the (310) LaCaB3O7 surface in Cc, #9 (from the bulk band edges) was studied in ML-HSE06 hybrid DFT, where its VBM depth below vacuum equals 7.61 eV. Within ML-r2SCAN meta-GGA, the (100) CH2ON4 surface in P41212, #92 (from the bulk band edges) is found to have a VBM depth below vacuum of 7.11 eV.